| formula | symmetry | system | theory | migration barrier [eV] |
|---|---|---|---|---|
| As6 Sn2 Sr5 | #55 | Sr vacancy hopping, ion charge: 2, path: the easiest | ML-r2SCAN+rVV10 on a learned potential's paths | 0.7 |
| copper indium diselenide (CuInSe2) | #122 | Cu vacancy hopping, ion charge: 1, path: the easiest | ML-HSE06 on a learned potential's paths | 1.1 |
| cadmium sulphide (CdS) | #216 | interstitial S (S_i) diffusion, path: the easiest | ML-r2SCAN+rVV10 on a learned potential's paths | 0.4 |
| Li2MgTi3O8 | P213 | Li migration by the vacancy mechanism, charge: 2, path: the easiest | ML-HSE06 on a learned potential's paths | 0.7 |
| ordered Cd0.2Zn0.8Te | #142 | interstitial Cd (Cd_i) diffusion, ion charge: 2, path: the easiest | ML-r2SCAN on a learned potential's paths | 0.4 |
| N1 U2 | #136 | N vacancy hopping, path: the easiest | ML-r2SCAN on a learned potential's paths | 2.1 |
| P2 Ru2 Tb1 | #139 | interstitial P (P_i) diffusion, path: the easiest | ML-r2SCAN on a learned potential's paths | 1.1 |
| Sc3NbN4 | P63/mmc | N migration by the vacancy mechanism, path: the easiest | ML-r2SCAN on a learned potential's paths | 3.5 |